Estimates from a network trained on simulations (not first-principles results).

When KHf2Sb2O in P4/mbm is calculated with ML-r²SCAN (remark: without LO-TO splitting), the highest optical phonon frequency at Γ is 477 cm-1.

When BaHfLa<sub>3</sub>O<sub>12</sub>ScY<sub>2</sub> in P1 is calculated with ML-r²SCANh (remark: without LO-TO splitting), the highest optical phonon frequency at Γ is 685 cm-1.

When Lu<sub>2</sub>NbO<sub>11</sub>PRu<sub>2</sub> in Pmc2<sub>1</sub> is calculated with ML-PBEsol+U (remark: without LO-TO splitting), the highest optical phonon frequency at Γ is 987 cm-1.

We ran ML-r²SCAN on thulium manganite (TmMnO<sub>3</sub>) in Pnma (remark: without LO-TO splitting) and found that its highest optical phonon frequency at Γ is 628 cm-1.

When O<sub>8</sub>Si<sub>3</sub>Th in P2/c is calculated with ML-HSE (remark: without LO-TO splitting), the highest optical phonon frequency at Γ is 1171 cm-1.

When C<sub>3</sub>GeNi<sub>4</sub>Zn<sub>4</sub> in P2<sub>1</sub> is calculated with ML-r²SCAN (remark: without LO-TO splitting), the highest optical phonon frequency at Γ is 1011 cm-1.

When Mg<sub>2</sub>O<sub>8</sub>Pu<sub>3</sub> in C2/m is calculated with ML-r²SCANh (remark: without LO-TO splitting), the highest optical phonon frequency at Γ is 613 cm-1.

When O<sub>4</sub>Sr<sub>2</sub>Zr in Pnc2 is calculated with ML-r²SCAN+rVV10 (remark: without LO-TO splitting), the highest optical phonon frequency at Γ is 685 cm-1.

We ran ML-r²SCAN+U on MnO<sub>6</sub>SrW in P312 (remark: without LO-TO splitting) and found that its highest optical phonon frequency at Γ is 784 cm-1.

We ran ML-r²SCAN+U on F<sub>5</sub>LiNa<sub>4</sub> in P3m1 (remark: without LO-TO splitting) and found that its highest optical phonon frequency at Γ is 527 cm-1.

When KNaO<sub>8</sub>Re<sub>2</sub> in C2/m is calculated with ML-r²SCAN (remark: without LO-TO splitting), the highest optical phonon frequency at Γ is 1014 cm-1.

When C14H10N2O2 in P-1 is calculated with ML-r²SCAN (remark: without LO-TO splitting), the highest optical phonon frequency at Γ is 3238 cm-1.

When Cs<sub>2</sub>Fe<sub>2</sub>SSe<sub>3</sub> in P6<sub>3</sub>/mmc is calculated with ML-r²SCAN+rVV10 (remark: without LO-TO splitting), the highest optical phonon frequency at Γ is 361 cm-1.

We ran ML-r²SCAN on As<sub>3</sub>BrCa<sub>5</sub>O<sub>12</sub> in P6<sub>3</sub>/m (remark: without LO-TO splitting) and found that its highest optical phonon frequency at Γ is 897 cm-1.

When AuPt<sub>2</sub>SbTi<sub>2</sub> in I-42d is calculated with ML-r²SCAN (remark: without LO-TO splitting), the highest optical phonon frequency at Γ is 245 cm-1.

When Cl<sub>2</sub>F<sub>4</sub>Li<sub>2</sub>Se in I4/mmm is calculated with ML-HSEsol (remark: without LO-TO splitting), the highest optical phonon frequency at Γ is 574 cm-1.